triclinic Gd4Zr3O12 [P-1] | ML-DFT (r2SCAN) | total infrared absorption intensity: 20761 km/mol
SnS3 [P21/m] | ML-r2SCAN+rVV10 and r2SCAN | total infrared absorption intensity: 1463 km/mol
cubic manganese orthogermanate [Fd-3m] | ML-DFT (r2SCAN) | total infrared absorption intensity: 4747 km/mol
monoclinic Li2HfS3 [C2/m] | ML-r2SCAN+rVV10 and r2SCAN | total infrared absorption intensity: 3885 km/mol